# Surrogate-model predictions for possibly hypothetical materials (not simulated directly)

ML-r²SCAN gives the (010) facet of Sc2HfS5 in Cmcm (from the bulk band edges) an ionization energy of 6.62 eV. ML-r²SCAN predicts that Li2Ag5Cd5 in C2/m has a phonon-limited resistivity at 300 K of 5.9 μΩ cm. ML-r²SCAN+rVV10 with HSE06 band edges gives trigonal PtS2(0001) covered by cubic Al(110) (remark: this method failed a lab check) an electron barrier of 0.52 eV. ML-r²SCAN+U predicts that neodymium orthoantimonate (NdSbO4) in P2_1/c (at 300 K) has an isotopically pure lattice thermal conductivity of 3.9 W/(m K).